Predictions of a model fitted to DFT for known or invented materials (not simulated directly)

ML-r2SCAN+rVV10 gives triclinic C14H14ClFO (#1) an electron band mass of 6.2 m₀.

ML-HSE06+SOC predicts that In0.625Al0.0625Ga0.3125P/GaP0.5Sb0.5 on GaAs(001) (remark: this method failed a lab check) has a conduction band discontinuity ΔEc (positive if higher in the second layer) of 0.26 eV.

ML-r2SCAN+rVV10 gives a-LaZrGaTiOx (La:Zr:Ga:Ti = 52:37:8:3) (remark: a learned potential made the glass) an energy of formation of -3.61 eV per atom.

ML-r2SCAN with hybrid band edges predicts that the Ge–amorphous Al0.8Lu0.2O0.33N0.78 interface (remark: a learned potential made the glass; this method failed a lab check) has a conduction band offset (barrier for electrons) of 1.86 eV.

ML-r2SCAN with HSE06 band edges gives interstitial Si in Mg5Ga4SiO13 (Pnna) (in the growth that favours it most) (remark: further charges may be stable) a defect formation energy E^f for a mid-gap Fermi level of 3.93 eV.

ML-r2SCAN with HSE06 band edges gives Zn on Na's site in Na2ZnSiS4 (Pmn21) (remark: further charges may be stable) a (1+/0) CTL above the VBM of 3.19 eV.

ML-r2SCAN+U predicts that orthorhombic Ba4ScNbO8 (#65) has a shear modulus of 56 GPa.

ML-r2SCAN gives tetragonal Y36Zn7B4Rh32 (#123) a K0 of 108 GPa.

ML-r2SCAN, quasi-harmonic to first order predicts that trigonal MnMo2C3 (#143) has an average linear CTE at 300 K (r2SCAN) of 5.9 ×10⁻⁶ K⁻¹.

ML-r2SCAN+rVV10 with HSE06 band edges gives tetragonal LiOH(001) on top of rhombohedral SrUO4(01-12) a valence band discontinuity ΔEv (positive if higher in the film) of -0.20 eV.

ML-r2SCAN+rVV10 predicts that a-HfBaOx (Hf:Ba = 67:33) (remark: a learned potential made the glass) has an energy of formation of -3.61 eV per atom.

ML-r2SCAN predicts that SrPtSbO6 (P312) (remark: without LO-TO splitting) has a highest-frequency Γ mode without LO–TO splitting of 660 cm⁻¹.

ML-r2SCAN+rVV10 with HSE06 band edges gives trigonal Si3N4(10-10) on top of trigonal MgBe2N2(0001) a valence band discontinuity ΔEv (positive if higher in the film) of -0.39 eV.

ML-r2SCAN+rVV10 gives tetragonal Sr2CoRhSi2 (#115) an estimated E_gap of 0.00 eV.

ML-r2SCAN+rVV10 gives a-Ni–Si–C (34 at.% Ni, 31 at.% Si and 35 at.% C, 2.527 g/cc) (remark: a learned potential made the glass) an energy of formation of 0.22 eV per atom.

ML-r2SCAN gives a pair of Zr_Sb and Sb_Zr antisite defects in orthorhombic Hf5Zr5Sb2 (#65) (charge: 0) a formation energy of a close antisite pair of 0.99 eV.

ML-r2SCAN predicts that crystalline NbScC2 on amorphous HfSiO4 with 2 O/nm² between them (remark: a learned potential made the glass; this method failed a lab check) has an EWF of 3.83 eV.

ML-r2SCAN gives tetragonal Ti2Rh3Cd (#123) an intrinsic resistivity at 300 K of 32.1 micro-ohm cm.

ML-PBEsol gives monoclinic Zn3Ga6TiGe2As3P9 (#8) a ΔEf of -0.33 eV per atom.

ML-r2SCAN+rVV10 gives Eu2GeI6 (P-31m) (at 300 K) a κL (isotopically pure) of 0.63 W/(m·K).

ML-r2SCAN with HSE06 band edges gives a N vacancy (V_N) in triclinic NaCa(N3)3·H2O (#2) (remark: further charges may be stable) a (0/1-) CTL above the VBM of 4.59 eV.

ML-r2SCAN predicts that a largely disordered CrHf/amorphous ZrO2 stack (remark: a learned potential made the glass) has a W_sep (unrelaxed) of 4.62 J/m^2.

ML-r2SCAN gives Sr3PtAg2 (Pnma) an estimated E_gap of 0.00 eV.

ML-r2SCAN gives the (100) surface of Ag6Ga2O8(NH2)F (C2) an ionization potential of 5.64 eV.